Approximate values from a learned model for known or invented materials (not calculations)

Within ML-r2SCAN+rVV10 with HSE06 band edges, the NdOCl (001)/InGaAs2 (001) [zincblende (100)] interface (remark: 4f levels left out) is found to have a VBO (NdOCl relative to InGaAs2) of -3.36 eV.